Machine-learning estimates for materials that may not exist (not calculations)

Nb/H-terminated diamond(110)
functional: ML-r²SCAN with HSE06 band edges
remark: this method failed a lab check
Schottky barrier Φ_p: 0.59 eV

NaYPd2Sb2 (P-3m1)
functional: ML-r²SCAN+rVV10
interband part of Im ε(ω) at a photon energy of 3 eV: 9.5

BiGeOS (R3m)
functional: ML-r²SCAN+rVV10
elastic tensor component C11: 78 GPa

CaPu(ScO3)2 (R-3), 300 K
functional: ML-DFT-r2SCAN
phonon thermal conductivity: 7.0 W/mK